# Approximate values from a learned model for possibly hypothetical materials (not calculations)

ML-r2SCAN with hybrid band edges run on a-Al0.5Zr0.5O1.07N0.46/single-layer WS2 (remark: a learned potential made the glass; this method failed a lab check) finished: ΔEc (Al0.5Zr0.5O1.07N0.46 relative to WS2) = 1.3 eV
ML-r2SCAN with hybrid band edges run on a-Si0.8Zr0.2O2/4H-SiC (remark: a learned potential made the glass; this method failed a lab check) finished: ΔEc (Si0.8Zr0.2O2 relative to 4H-SiC) = 2.4 eV
ML-r2SCAN with hybrid band edges run on amorphous Al0.8Nd0.2O1.5 on Ge (remark: a learned potential made the glass; this method failed a lab check; 4f levels left out) finished: ΔEc (Al0.8Nd0.2O1.5 relative to Ge) = 2.9 eV
ML-r2SCAN with hybrid band edges run on a-In2O3/SiGe (remark: a learned potential made the glass; this method failed a lab check) finished: ΔEc (In2O3 relative to SiGe) = -1.3 eV